| Compound | Space group | Method | Resistivity at 300 K [μΩ cm] |
|---|---|---|---|
| Ti5Si2Ni5Sb6 | Cmcm, No. 63 | ML-r²SCAN | 73 |
| SrTi16PdN15 | P42/mmc, No. 131 | ML-r²SCAN | 62 |
| TiMnPd14 | P4/mmm | ML-r²SCAN | 17 |
| SnNbTe2 | P63/mmc, No. 194 | ML-PBEsol + spin-orbit coupling | 57 |
| AcCu2Ga3 | P6/mmm, No. 191 | ML-r²SCAN | 18 |
| Zr3Sc10Ti2Zn5 | I-4m2, No. 119 | ML-r²SCAN | 169 |
| LaTh4N5 | P1, No. 1 | ML-GGA-PBEsol | 24 |
| Mo4ZnC2 | Cmcm, No. 63 | ML-r²SCAN | 58 |